Crystal; Symmetry; Theory; Debye temperature ΘD based on the mean phonon frequency ⟨ω⟩ [K]
YScSe3; Imm2; ML-r²SCAN+rVV10; 287